# Estimates from a network trained on simulations (not first-principles results)

[ML-r²SCAN with HSE06's shift] a-(Ga0.58Al0.42)2O3 (remark: a learned potential made the glass; this method failed a lab check): estimated Tauc gap = 3.9 eV
[ML-r²SCAN with HSE06's shift] amorphous Ge29Sb19Te52 (remark: a learned potential made the glass; this method failed a lab check): estimated Tauc gap = 0.5 eV